Estimates, from a fitted model

Columns: ML-estimated band gap [electron-volts]; ML-estimated temperature of fusion [kelvin]; ML-estimated formation enthalpy per atom [eV/atom]
SrTe0.92O0.08: 3.4 1966 -2.00
Cu0.97K0.03BiSO: 1.1 1227 -0.76
ZrNbN3: 1.6 2245 -1.39
CaCuSeF: 2.9 1466 -2.21
Sb2S2.1O0.9: 1.9 843 -0.62
Rb2ZrBr4.93Cl1.07: 3.4 982 -1.97
Ga2Sn2Se3S2: 1.7 999 -0.62
SmPS: 1.3 1858 -1.77
C10ClOF4: 2.2 572 -0.41
Zn0.15Cu1.85O: 2.2 1336 -0.62
Cs2Sr3Ge2S8: 3.5 1319 -1.59
Ag2InI5: 2.5 613 -0.49
EuCd1.98Be0.02Sb2: 0.49 1121 -0.58
CsSbSe3: 1.6 763 -0.63
NaTm(WO4)2: 4.4 1521 -2.68
Sn0.5Pt1.5OF2: 1.3 1012 -1.23